Estimates, from a fitted model

Specification: ML-estimated volume per atom of Li1.8Mn0.2AuSb, 17.98 Å³/atom

Specification: ML-estimated volume per atom of ErCd2 [Fd-3m], 23.3 Å³/atom

Specification: ML-estimated volume per atom of P₂Pd₂.₂₅Ni₀.₇₅S₈, 22.5 Å³/atom

Specification: ML-estimated volume per atom of BaCa2Si2O7, 13.34 Å³/atom

Specification: ML-estimated volume per atom of ZrSb₂Ga, 23.3 Å³/atom

Specification: ML-estimated volume per atom of CaNdClO₂, 17.32 Å³/atom

Specification: ML-estimated volume per atom of H2Ge2Cl2SO5, 16.18 Å³/atom

Specification: ML-estimated volume per atom of BiKLiNbO₅, 13.52 Å³/atom

Specification: ML-estimated volume per atom of Cs₀.₀₄Rb₁.₉₆H₂SeCl₄O₂ [Cmc2₁, #36], 22.4 Å³/atom

Specification: ML-estimated volume per atom of KCa₂CuPt₄, 20.2 Å³/atom

Specification: ML-estimated volume per atom of SrV₂SnO₈, 14.20 Å³/atom

Specification: ML-estimated volume per atom of Be₂Zr, 13.32 Å³/atom